Surrogate-model predictions

| crystal | system | functional | binding energy of the complex (p-type limit, E_F = E_v, positive if bound) [eV] |
|---|---|---|---|
| cubic GaAs | germanium–sodium defect pair (Ge_Ga–Na_Ga) | ML-predicted HSE06 | 0.3 |